Predictions of a model fitted to DFT (not first-principles results):

1. Ge<sub>1−x</sub>Sn<sub>x</sub> (x = 0.03125)/Si<sub>1−x</sub>Ge<sub>x</sub> (x = 0.84375) interface, coherently strained to (001)-oriented Ge: ML-HSE06 with spin–orbit coupling (remark: this method failed a lab check) VBO (Ge<sub>0.96875</sub>Sn<sub>0.03125</sub> − Si<sub>0.15625</sub>Ge<sub>0.84375</sub>) 0.17 eV
2. MgS/In<sub>0.3125</sub>Al<sub>0.6875</sub>As<sub>0.6875</sub>P<sub>0.3125</sub> interface, coherently strained to (110)-oriented GaP: ML-HSE06 with spin–orbit coupling (remark: this method failed a lab check) VBO (MgS − In<sub>0.3125</sub>Al<sub>0.6875</sub>As<sub>0.6875</sub>P<sub>0.3125</sub>) -2.39 eV
3. In<sub>0.125</sub>Al<sub>0.875</sub>As<sub>0.5</sub>P<sub>0.5</sub>/In<sub>0.375</sub>Al<sub>0.625</sub>As<sub>0.6875</sub>P<sub>0.3125</sub> interface, coherently strained to (001)-oriented In<sub>0.5</sub>Al<sub>0.5</sub>As: ML-HSE06 with spin–orbit coupling (remark: this method failed a lab check) VBO (In<sub>0.125</sub>Al<sub>0.875</sub>As<sub>0.5</sub>P<sub>0.5</sub> − In<sub>0.375</sub>Al<sub>0.625</sub>As<sub>0.6875</sub>P<sub>0.3125</sub>) -0.09 eV
4. InAs/In0.6875Al0.0625Ga0.25As0.6875Sb0.3125 on GaSb(001): ML-HSE06 with spin–orbit coupling (remark: this method failed a lab check) VBO (InAs − In<sub>0.6875</sub>Al<sub>0.0625</sub>Ga<sub>0.25</sub>As<sub>0.6875</sub>Sb<sub>0.3125</sub>) -0.25 eV
5. Si/Al<sub>x</sub>Ga<sub>1−x</sub>As (x = 0.1875) interface, coherently strained to (001)-oriented Si<sub>0.75</sub>Ge<sub>0.25</sub>: ML-HSE06 with spin–orbit coupling (remark: this method failed a lab check) VBO (Si − Al<sub>0.1875</sub>Ga<sub>0.8125</sub>As) -0.30 eV
6. AlAs<sub>1−x</sub>P<sub>x</sub> (x = 0.375)/GaP<sub>1−x</sub>Sb<sub>x</sub> (x = 0.125) interface, coherently strained to (110)-oriented Ge: ML-HSE06 with spin–orbit coupling (remark: this method failed a lab check) VBO (AlAs<sub>0.625</sub>P<sub>0.375</sub> − GaP<sub>0.875</sub>Sb<sub>0.125</sub>) -0.64 eV
7. In<sub>0.125</sub>Al<sub>0.4375</sub>Ga<sub>0.4375</sub>As/Zn<sub>0.3125</sub>Cd<sub>0.625</sub>Mg<sub>0.0625</sub>S interface, coherently strained to (001)-oriented InAs: ML-HSE06 with spin–orbit coupling (remark: this method failed a lab check) VBO (In<sub>0.125</sub>Al<sub>0.4375</sub>Ga<sub>0.4375</sub>As − Zn<sub>0.3125</sub>Cd<sub>0.625</sub>Mg<sub>0.0625</sub>S) 1.17 eV
8. InAs/Zn<sub>x</sub>Cd<sub>1−x</sub>Te (x = 0.8125) interface, coherently strained to (110)-oriented CdTe: ML-HSE06 with spin–orbit coupling (remark: this method failed a lab check) VBO (InAs − Zn<sub>0.8125</sub>Cd<sub>0.1875</sub>Te) 0.20 eV
9. Si<sub>1−x</sub>Ge<sub>x</sub> (x = 0.71875)/Si<sub>1−x</sub>Ge<sub>x</sub> (x = 0.59375) interface, coherently strained to (001)-oriented Si<sub>0.0625</sub>Ge<sub>0.9375</sub>: ML-HSE06 with spin–orbit coupling (remark: this method failed a lab check) VBO (Si<sub>0.28125</sub>Ge<sub>0.71875</sub> − Si<sub>0.40625</sub>Ge<sub>0.59375</sub>) 0.07 eV
10. GaAs0.0625Sb0.9375/GaSb on AlSb(110): ML-HSE06 with spin–orbit coupling (remark: this method failed a lab check) VBO (GaAs<sub>0.0625</sub>Sb<sub>0.9375</sub> − GaSb) 0.00 eV
11. Al<sub>0.5</sub>Ga<sub>0.5</sub>As<sub>0.4375</sub>Sb<sub>0.5625</sub>/In<sub>x</sub>Ga<sub>1−x</sub>As (x = 0.5) interface, coherently strained to (001)-oriented InAs<sub>0.6875</sub>P<sub>0.3125</sub>: ML-HSE06 with spin–orbit coupling (remark: this method failed a lab check) VBO (Al<sub>0.5</sub>Ga<sub>0.5</sub>As<sub>0.4375</sub>Sb<sub>0.5625</sub> − In<sub>0.5</sub>Ga<sub>0.5</sub>As) 0.12 eV
12. Hg<sub>0.3125</sub>Mg<sub>0.6875</sub>S<sub>0.0625</sub>Se<sub>0.9375</sub>/AlAs<sub>1−x</sub>Sb<sub>x</sub> (x = 0.5) interface, coherently strained to (001)-oriented AlAs<sub>0.375</sub>Sb<sub>0.625</sub>: ML-HSE06 with spin–orbit coupling (remark: this method failed a lab check) VBO (Hg<sub>0.3125</sub>Mg<sub>0.6875</sub>S<sub>0.0625</sub>Se<sub>0.9375</sub> − AlAs<sub>0.5</sub>Sb<sub>0.5</sub>) -1.20 eV
13. In<sub>0.375</sub>Ga<sub>0.625</sub>As<sub>0.875</sub>Sb<sub>0.125</sub>/Si<sub>1−x</sub>Ge<sub>x</sub> (x = 0.90625) interface, coherently strained to (110)-oriented GaAs: ML-HSE06 with spin–orbit coupling (remark: this method failed a lab check) VBO (In<sub>0.375</sub>Ga<sub>0.625</sub>As<sub>0.875</sub>Sb<sub>0.125</sub> − Si<sub>0.09375</sub>Ge<sub>0.90625</sub>) -0.11 eV
14. Si<sub>1−x</sub>Ge<sub>x</sub> (x = 0.28125)/Si<sub>0.6875</sub>Ge<sub>0.1875</sub>Sn<sub>0.125</sub> interface, coherently strained to (001)-oriented Si: ML-HSE06 with spin–orbit coupling (remark: this method failed a lab check) VBO (Si<sub>0.71875</sub>Ge<sub>0.28125</sub> − Si<sub>0.6875</sub>Ge<sub>0.1875</sub>Sn<sub>0.125</sub>) -0.36 eV
15. In<sub>x</sub>Ga<sub>1−x</sub>As (x = 0.0625)/In<sub>0.125</sub>Al<sub>0.6875</sub>Ga<sub>0.1875</sub>As<sub>0.75</sub>Sb<sub>0.25</sub> interface, coherently strained to (110)-oriented Ge: ML-HSE06 with spin–orbit coupling (remark: this method failed a lab check) VBO (In<sub>0.0625</sub>Ga<sub>0.9375</sub>As − In<sub>0.125</sub>Al<sub>0.6875</sub>Ga<sub>0.1875</sub>As<sub>0.75</sub>Sb<sub>0.25</sub>) -0.10 eV
16. Si<sub>1−x</sub>Ge<sub>x</sub> (x = 0.1875)/In<sub>x</sub>Ga<sub>1−x</sub>As (x = 0.6875) interface, coherently strained to (110)-oriented GaAs: ML-HSE06 with spin–orbit coupling (remark: this method failed a lab check) VBO (Si<sub>0.8125</sub>Ge<sub>0.1875</sub> − In<sub>0.6875</sub>Ga<sub>0.3125</sub>As) -0.27 eV
17. Al<sub>x</sub>Ga<sub>1−x</sub>As (x = 0.625)/In<sub>0.375</sub>Al<sub>0.5</sub>Ga<sub>0.125</sub>As interface, coherently strained to (001)-oriented GaAs: ML-HSE06 with spin–orbit coupling (remark: this method failed a lab check) VBO (Al<sub>0.625</sub>Ga<sub>0.375</sub>As − In<sub>0.375</sub>Al<sub>0.5</sub>Ga<sub>0.125</sub>As) -0.21 eV
18. In0.1875Ga0.8125Sb/CdS0.375Se0.5Te0.125 on Al0.125Ga0.875Sb(001): ML-HSE06 with spin–orbit coupling (remark: this method failed a lab check) VBO (In<sub>0.1875</sub>Ga<sub>0.8125</sub>Sb − CdS<sub>0.375</sub>Se<sub>0.5</sub>Te<sub>0.125</sub>) 1.40 eV
19. In<sub>0.5</sub>Al<sub>0.25</sub>Ga<sub>0.25</sub>As/In<sub>x</sub>Ga<sub>1−x</sub>P (x = 0.6875) interface, coherently strained to (001)-oriented GaSb: ML-HSE06 with spin–orbit coupling (remark: this method failed a lab check) VBO (In<sub>0.5</sub>Al<sub>0.25</sub>Ga<sub>0.25</sub>As − In<sub>0.6875</sub>Ga<sub>0.3125</sub>P) 0.12 eV
20. In<sub>x</sub>Ga<sub>1−x</sub>As (x = 0.875)/AlAs<sub>0.75</sub>P<sub>0.1875</sub>Sb<sub>0.0625</sub> interface, coherently strained to (001)-oriented GaAs: ML-HSE06 with spin–orbit coupling (remark: this method failed a lab check) VBO (In<sub>0.875</sub>Ga<sub>0.125</sub>As − AlAs<sub>0.75</sub>P<sub>0.1875</sub>Sb<sub>0.0625</sub>) 0.75 eV
21. Hg<sub>x</sub>Zn<sub>1−x</sub>Se (x = 0.1875)/Al<sub>x</sub>Ga<sub>1−x</sub>As (x = 0.3125) interface, coherently strained to (001)-oriented In<sub>0.4375</sub>Al<sub>0.5625</sub>P: ML-HSE06 with spin–orbit coupling (remark: this method failed a lab check) VBO (Hg<sub>0.1875</sub>Zn<sub>0.8125</sub>Se − Al<sub>0.3125</sub>Ga<sub>0.6875</sub>As) -0.47 eV
22. Hg<sub>0.1875</sub>Zn<sub>0.8125</sub>S<sub>0.25</sub>Se<sub>0.75</sub>/In<sub>0.0625</sub>Ga<sub>0.9375</sub>As<sub>0.8125</sub>P<sub>0.1875</sub> interface, coherently strained to (110)-oriented ZnS: ML-HSE06 with spin–orbit coupling (remark: this method failed a lab check) VBO (Hg<sub>0.1875</sub>Zn<sub>0.8125</sub>S<sub>0.25</sub>Se<sub>0.75</sub> − In<sub>0.0625</sub>Ga<sub>0.9375</sub>As<sub>0.8125</sub>P<sub>0.1875</sub>) -0.80 eV
23. CdS<sub>1−x</sub>Se<sub>x</sub> (x = 0.6875)/Cd<sub>0.625</sub>Mg<sub>0.375</sub>S<sub>0.6875</sub>Se<sub>0.25</sub>Te<sub>0.0625</sub> interface, coherently strained to (001)-oriented CdS: ML-HSE06 with spin–orbit coupling (remark: this method failed a lab check) VBO (CdS<sub>0.3125</sub>Se<sub>0.6875</sub> − Cd<sub>0.625</sub>Mg<sub>0.375</sub>S<sub>0.6875</sub>Se<sub>0.25</sub>Te<sub>0.0625</sub>) 0.26 eV
24. Al<sub>x</sub>Ga<sub>1−x</sub>As (x = 0.3125)/Si<sub>1−x</sub>Ge<sub>x</sub> (x = 0.8125) interface, coherently strained to (001)-oriented GaAs: ML-HSE06 with spin–orbit coupling (remark: this method failed a lab check) VBO (Al<sub>0.3125</sub>Ga<sub>0.6875</sub>As − Si<sub>0.1875</sub>Ge<sub>0.8125</sub>) -0.62 eV